We used a machine-learned model to estimate what the named method would give for every value below; these are not calculations or measurements. Some random noise has been added.

For the segregation energy (minimum dopant energy over interface sites minus its energy within the semiconductor) of substitutional selenium at the boundary between Si(100) and a film of YGe (remark: an idealized interface), estimated r²SCAN yields -2.42 eV.
For the interface segregation energy of carbon substituting for Si at the boundary between Si(111) and a film of ZrC (remark: an idealized interface), estimated r²SCAN yields about -0.9 eV.
The predicted interfacial segregation energy (energy at the preferred interface site, taking the semiconductor interior as zero) for the NiSi2 (fluorite type)/Ge(110) interface with interstitial manganese (remark: an idealized interface), using estimated r²SCAN, is -3.4 eV.
The estimated r²SCAN prediction for the segregation energy (energy change on moving the dopant from inside the semiconductor to its most stable interface site) of an interstitial scandium atom at the junction of Re (hcp) and Si(111) (remark: an idealized interface) is -0.9 eV.
Next is the molybdenum interstitial at an interface site in the a-AlO1.29N0.14/Si(100) stack (remark: an idealized interface; a learned potential made the glass), where estimated r²SCAN puts the interfacial dopant segregation energy at about -0.02 eV.
Our estimated r²SCAN estimate of the dopant segregation energy for an interstitial ruthenium atom at the boundary between Si(111) and a film of Ni3Ge (remark: an idealized interface) is about -1.9 eV.
Evaluating the dopant segregation energy for interstitial boron at the buried interface of a-Ho2Si2O7-covered Si(100) (remark: an idealized interface; a learned potential made the glass) with estimated r²SCAN gives -5.0 eV.
The estimated r²SCAN data give the segregation energy per dopant atom for chromium at an interstitial site at the boundary between Si(100) and a film of a-B0.9Hf0.1O1.55 (remark: an idealized interface; a learned potential made the glass) as about -0.2 eV.
We report the estimated r²SCAN segregation energy (energy change on moving the dopant from inside the semiconductor to its most stable interface site) for one gallium atom in place of a host Si atom at the interface of ScNi2Ga on Si(110) (remark: an idealized interface) as about -0.77 eV.
The segregation energy (negative when the best interface site is more stable than a site inside the semiconductor) for substitutional nitrogen on the Si site at the buried interface of WC-covered Si(100) (remark: an idealized interface), according to estimated r²SCAN, is -3.1 eV.
Next is interstitial oxygen sitting between the Y2Au (relaxed from COD 2018284) film and the Si(110) surface (remark: an idealized interface), where estimated r²SCAN puts the bulk-to-interface transfer energy (dopant energy at the best interface site minus that in the semiconductor) at -1.46 eV.
For an interstitial hydrogen atom in the interfacial region of ZrMo2/Si(100) (remark: an idealized interface), estimated r²SCAN gives the dopant segregation energy (positive if the dopant prefers the semiconductor interior to every interface site) as -0.83 eV.
For aluminum occupying one Ge site located at the Ge(100)/Sc5Si3 boundary (remark: an idealized interface), the segregation energy expected from estimated r²SCAN is -0.48 eV.
Estimated r²SCAN predicts the interfacial dopant segregation energy for the palladium interstitial at the interface of NbIr on Si(100) (remark: an idealized interface) to be -1.7 eV.
With exchange and correlation described by estimated r²SCAN, the bulk-to-interface segregation energy for bismuth substituting for Si located at the Si(111)/Sn (white tin) boundary (remark: an idealized interface) is about -1.4 eV.
